Estimated by a model fitted to DFT

Q: What does ML-predicted r2SCAN+rVV10 give for the NbSb2(10-1) (C2/m)/Hf3Si2(110) (P4/mbm) interface?
A: The work of separation is 3.4 J/m².

Task: estimate the ML-predicted r2SCAN+rVV10 result for the CuAu(101) (P4/mmm)/CrB(010) (Cmcm) interface.
Answer: work of separation 3.31 J/m²